Approximate values: calculated results with some random noise added.

This section concerns interstitial F at the Ge/Si(001) interface (incorporated dose: 1.69x10^14 at/cm2), whose energy change on moving the impurity from bulk silicon to the interface in approximate r2SCAN is about -0.23 eV.
As for α-FeSi₂/Si(111), with In segregated at the interface (remark: this method failed its lab check), the p-SBH with approximate r2SCAN with HSE06 band edges comes out at about 0.47 eV.
What does approximate r2SCAN give for the (1 0 0) in-plane migration barrier (upper bound) of Sbᵢ diffusion in β-gallium sesquioxide (3+ charge state)? 2.2 eV.
Modelling interfacial B occupying Al or In lattice sites in the In₀.₅Al₀.₅As/InP(001) heterostructure (incorporated dose: 1.43x10^14 at/cm2) with approximate r2SCAN, one finds that the energy change on moving the impurity from the main interface site to the In site in the 7th atomic layer of InP is 0.2 eV.
Result for the Mn-Mg pair (Mn(Ga)–Mg(Ga)) in hexagonal gallium mononitride, approximate r2SCAN level, E(0/-) - E_VBM: 1.51 eV.
For reference, the approximate r2SCAN metastable E(5+/4+) - E_VBM for the H-C pair (Hᵢ–C(O)) in m-zirconium(IV) oxide (remark: C_O–H_i(+5) may not be converged) is about 2.1 eV.
Modelling F on O's site next to interstitial H in alpha-Al2O3 (R-3c) with approximate HSE06, one finds that the binding energy E_b (neutral pair from neutral constituents, energy released on pairing) is 4.0 eV.
For reference, the approximate r2SCAN+rVV10 with HSE06 band edges conduction band offset E_c(CaFI) − E_c(BiI₃) for a CaFI/BiI₃ van der Waals heterostructure is 2.7 eV.
Density functional theory with approximate HSE06 puts the energy change on moving the impurity from bulk germanium to the interface for interstitial O at the Ge/Si₀.₂₅Ge₀.₇₅(001) interface (incorporated dose: 1.59x10^14 at/cm2) (remark: the alloy is an ordered stand-in) at about -1.87 eV.
In approximate r2SCAN, the migration barrier ΔE_m in all three dimensions (upper limit) associated with Taᵢ diffusion in wurtzite aluminium nitride (2+ charge state, unpaired electrons: 1) is 1.86 eV.
With exchange and correlation described by approximate r2SCAN, the unrelaxed W_sep for crystalline NbTi on amorphous HfO2 (remark: a learned potential made the glass) is about 4.1 J/m2.
